Estimates for ideal, clean interfaces

crystal  method  remark  result
P6/mmm NbAu2(10-10) on Fm-3m ThGe(100)  ML-r²SCAN+rVV10  -  ideal work of separation (W_sep) 3.07 J/m^2
Cr2AlC(0001) grown on Al4CO4(110)  ML-r²SCAN+rVV10  this method failed a lab check: work of separation  ideal work of separation (W_sep) 1.24 J/m^2
TiO2(100) [P4_2/mnm] grown on SiO2(001) [I-42d]  ML-r²SCAN+rVV10  -  ideal work of separation (W_sep) 1.72 J/m^2
TaN(10-11) [P-6m2] grown on MoC(10-10)  ML-r²SCAN+rVV10  -  ideal work of separation (W_sep) 5.15 J/m^2
VTc(100) grown on Ga4GeO8(20-1)  ML-r²SCAN+rVV10  this method failed a lab check: work of separation  ideal work of separation (W_sep) 1.51 J/m^2
Pm-3n Nb3Ge(100) on I4/mmm Gd2BiO2(001)  ML-r²SCAN+rVV10  -  ideal work of separation (W_sep) 2.95 J/m^2
CoSn2(100) grown on LaFeO3(110)  ML-r²SCAN+rVV10  this method failed a lab check: work of separation  ideal work of separation (W_sep) 0.97 J/m^2
P4/nmm InBi(001) on Pnma Pt2Ge3(201)  ML-r²SCAN+rVV10  -  ideal work of separation (W_sep) 0.9 J/m^2
Hf2Te(001) grown on HfSi2(001)  ML-r²SCAN+rVV10  -  ideal work of separation (W_sep) 2.16 J/m^2
Nb(110) in contact with SrMoO4(112)  ML-r²SCAN+rVV10  this method failed a lab check: a work of adhesion's change between two substrates  separation work 1.7 J/m^2
TaGe2(10-11) grown on TaO2(100)  ML-r²SCAN+rVV10  -  ideal work of separation (W_sep) 1.54 J/m^2
V(110) in contact with SnO2(101)  ML-r²SCAN+rVV10  this method failed a lab check: a work of adhesion's change between two substrates  separation work 5.3 J/m^2
α-W(110) grown on SrMoO4(101)  ML-r²SCAN+rVV10  this method failed a lab check: work of separation  ideal work of separation (W_sep) 0.84 J/m^2
P63/mmc TaS2(0001) on Pnnm FeP2(001)  ML-r²SCAN+rVV10  this method failed a lab check: work of separation  ideal work of separation (W_sep) 1.5 J/m^2
NbIr(101) grown on TiSi2(010) [Cmcm]  ML-r²SCAN+rVV10  -  ideal work of separation (W_sep) 4.48 J/m^2
LaYO3(001) grown on AlInAs2(100) [zincblende (110)]  ML-r²SCAN+rVV10  -  ideal work of separation (W_sep) 1.85 J/m^2
Ti3AlN(110) grown on Bi(0001)  ML-r²SCAN+rVV10  -  ideal work of separation (W_sep) 2.42 J/m^2
Ta2Si(101) grown on MoC(10-10)  ML-r²SCAN+rVV10  -  ideal work of separation (W_sep) 4.69 J/m^2
Al(100) grown on Mg2NF(001)  ML-r²SCAN+rVV10  this method failed a lab check: work of separation  ideal work of separation (W_sep) 1.47 J/m^2
Ru(0001) on YF3(111) (β-YF3 structure)  ML-r²SCAN+rVV10  this method failed a lab check: a work of adhesion's change between two substrates  separation work 0.71 J/m^2
Nb5B6(010) grown on MgPd(110)  ML-r²SCAN+rVV10  -  ideal work of separation (W_sep) 3.08 J/m^2
Immm Nb3B4(001) on P63/mcm Ti5Si3(10-11)  ML-r²SCAN+rVV10  -  ideal work of separation (W_sep) 4.68 J/m^2
PtGe2(101) grown on Ta3B2(100)  ML-r²SCAN+rVV10  -  ideal work of separation (W_sep) 3.8 J/m^2
PdCu3(110) grown on Ta3B2(110)  ML-r²SCAN+rVV10  -  ideal work of separation (W_sep) 4.3 J/m^2
ZrB2(0001) grown on Ni3Ge(111)  ML-r²SCAN+rVV10  -  ideal work of separation (W_sep) 4.75 J/m^2
Pt2Si(101) grown on BaSiO3(001)  ML-r²SCAN+rVV10  this method failed a lab check: work of separation  ideal work of separation (W_sep) 0.74 J/m^2
Ti(0001) in contact with YB6(111)  ML-r²SCAN+rVV10  this method has passed no lab check, and failed one on pairs that react  separation work 3.88 J/m^2
Ni(111) on ZrSi(111) (FeB structure)  ML-r²SCAN+rVV10  this method has passed no lab check, and failed one on pairs that react  separation work 3.78 J/m^2
Fm-3m Pd(100) on P-3m1 Ni2In3(01-11)  ML-r²SCAN+rVV10  -  ideal work of separation (W_sep) 3.08 J/m^2
TiAl3(112) grown on YSi(001)  ML-r²SCAN+rVV10  -  ideal work of separation (W_sep) 1.96 J/m^2
BaO(100) grown on t-ZrO2(001)  ML-r²SCAN+rVV10  -  ideal work of separation (W_sep) 0.47 J/m^2
P-6m2 LiPd(10-11) on Pm-3m Fe4N(110)  ML-r²SCAN+rVV10  -  ideal work of separation (W_sep) 2.49 J/m^2